Machine-learning estimates, not calculations

[ML-estimated HSE] h-boron nitride, Cl-Mg pair (Cl_i–Mg_B): pair binding energy for neutral pair from neutral constituents (energy released on pairing) = 4.16 eV
[surrogate HSE] sinoite (disilicon dinitride oxide), S-P pair (S_N–P_Si): pair binding energy for neutral pair from neutral constituents (energy released on pairing) = 3.64 eV
[surrogate r²SCAN] rock salt tantalum(IV) carbide, diffusion of the Cu_C-V_C complex: migration barrier = 3.89 eV
[estimated r²SCAN] garnet Y3Al5O12, migration of the As interstitial, q=+1: migration barrier = 0.78 eV
[surrogate HSE] diamond-cubic germanium (Fd-3m), Ta-Sn pair (Ta_Ge–Sn_Ge): pair binding energy for Sn_Ge^0 + Ta_Ge^+ -> (Sn_Ge–Ta_Ge)^+ (energy released on pairing) = 0.06 eV
[ML-predicted r²SCAN] β-gallium sesquioxide, migration of the Pd interstitial, q=+3: migration barrier = 0.81 eV
[ML-HSE] hexagonal lanthanum sesquioxide, migration of the Y interstitial, q=+3: migration barrier = 1.49 eV
[ML-estimated HSE] C (Fd-3m), N on C's site next to Y on C's site (remark: shallow levels aren't counted): (-/2-) double acceptor level above the valence band = 5.19 eV
[ML-predicted HSE] ordered Hf0.5Zr0.5O2 (Pc), I-Ge pair (I_O–Ge_Zr), ordered mixed crystal: pair binding energy for Ge_Zr^2- + I_O^+ -> (Ge_Zr–I_O)^- (energy released on pairing) = 1.3 eV
[estimated HSE] fluorite calcium difluoride, Ti-C pair (Ti_Ca–C_F): pair binding energy for C_F^2- + Ti_Ca^0 -> (C_F–Ti_Ca)^2- (energy released on pairing) = 1.12 eV
[ML-predicted HSE] 4H-carborundum (P63mc), F-B pair (F_i–B_C): pair binding energy for B_C^- + F_i^- -> (B_C–F_i)^2- (energy released on pairing) = -0.35 eV
[ML-r²SCAN] fcc metallic silver, migration of the F interstitial: migration barrier = 0.43 eV
[ML-estimated HSE] bixbyite diindium trioxide (Ia-3), Sr-F pair (Sr_In–F_O): pair binding energy for F_O^+ + Sr_In^- -> (F_O–Sr_In)^0 (energy released on pairing) = 0.76 eV
[ML-HSE] θ-aluminum(III) oxide (C2/m), C-C pair (C_i–C_O) (remark: shallow levels aren't counted): (2+/+) double donor level above the valence band = 2.37 eV
[surrogate HSE] cubic gallium monophosphide, W-Sn pair (W_Ga–Sn_Ga) (remark: shallow levels aren't counted): (3+/2+) triple donor level above the valence band = 0.18 eV
[ML-HSE] β-Si3N4 (P63/m), La on Si's site next to Zn on Si's site (remark: shallow levels aren't counted): (2-/3-) triple acceptor level above the valence band = 2.82 eV